Approximate values from a learned model for known or invented materials (not first-principles results).

compound, method, remark, Young's modulus [GPa]
amorphous Sb oxynitride with 33% N, ML-r2SCAN+rVV10, a learned potential made the glass, 56